BaCaTa2O7 (#71) by ML-r²SCAN => total (electronic + ionic) dielectric constant 49
CaGa2O4 (#63) by ML-r²SCAN => total (electronic + ionic) dielectric constant 22
CuAlSnTe4 (I-4) by ML-r2SCAN and r2SCAN+rVV10 => total (electronic + ionic) dielectric constant 13
MgGe2F6 (#12) by ML-r2SCAN and r2SCAN+rVV10 => total (electronic + ionic) dielectric constant 9